These calculated values have been blurred a little, so none is exact

Within approximate HSE06, Mg on Hf's site next to Ti on Hf's site in o-HfO2 (space group Pca21) (remark: Mg_Hf–Ti_Hf(-4) may not be converged) is found to have a binding energy (positive if they attract) (Mg_Hf(-2) + Ti_Hf(-2) → Mg_Hf–Ti_Hf(-4)) of -0.22 eV. Within approximate HSE06, the Fe_Ga-N_O complex in β-Ga2O3 (space group C2/m) (remark: the host may rearrange around Fe_Ga–N_O(+4); Fe_Ga–N_O(+4) may not be converged) is found to have an energy released by the reaction Fe_Ga(0) + N_O(+4) → Fe_Ga–N_O(+4) of -0.22 eV. Ga substituting for Si and H at an interstitial site on neighbouring sites in 4H-SiC (space group P63mc) was studied in approximate HSE06, where its binding energy (positive if they attract) (Ga_Si(-1) + H_i(-1) → Ga_Si–H_i(-2)) equals -0.04 eV. C at an Al site next to substitutional Y on the Al sublattice in α-Al2O3 (space group R-3c) was studied in approximate HSE06 (remark: C_Al–Y_Al(-3) can rearrange into a lower defect; C_Al–Y_Al(-3) is lower with its parts further apart; C_Al–Y_Al(-3) has rearranged away from the named sites), where its E(-1/-3) − E_VBM equals 6.25 eV.